Estimated by a model fitted to DFT

monoclinic Ga2O3, hydrogen interstitial beside a strontium atom occupying a gallium site | surrogate HSE06 (remark: shallow levels aren't counted) | thermodynamic charge transition level (+1/0) from the valence band 0.61 eV
monoclinic HfO2, Ti substituting for Hf paired with a W_Hf substitution | ML-HSE06 (remark: shallow levels aren't counted) | transition level above valence band (+2/+1) 2.9 eV